rhombohedral Ga$_2$O$_3$(0001) on top of SrMg$_2$Sb$_2$(0001) / ML-r²SCAN+rVV10 with HSE06 band edges / conduction-band edge of Ga$_2$O$_3$ above that of SrMg$_2$Sb$_2$ -0.4 eV
AlSb(110) on top of NdAlO$_3$(11-20) / ML-r²SCAN+rVV10 with HSE06 band edges (remark: 4f levels left out) / conduction-band edge of AlSb above that of NdAlO$_3$ -0.2 eV